Values estimated by a neural network for real and hypothetical materials:

ScZr2As (#86); ML-r2SCAN meta-GGA; resistivity at 300 K: 151 μΩ cm